Estimates, from a fitted model

For each compound: ML-estimated coefficient of linear thermal expansion [10⁻⁶/K]; ML-estimated coefficient of thermal conductivity [W/(m K)]; ML-estimated microhardness [GPa]; ML-estimated bulk modulus [GPa]
Ge$_{0.05}$P$_{0.95}$ [R$\bar{3}$m]: 12.5 6.1 4.4 31.2
Cr1.88Au3.12: 13.7 29.1 2.3 130
Fe$_{1.82}$In$_{0.78}$Al$_{0.21}$O$_4$: 7.9 7.2 9 186
K$_{0.96}$Na$_{0.04}$AlSiO$_4$: 11.9 2.66 6.6 57
B$_3$Ca$_4$O$_{10}$Sc: 7.1 2.62 7.1 101
HN$_5$Si$_3$Sr: 6.6 5.1 14 134
OSiY$_2$: 10.8 10.2 7.8 105
Cd$_{0.9}$Mg$_{0.1}$: 30.4 53 1.0 48.3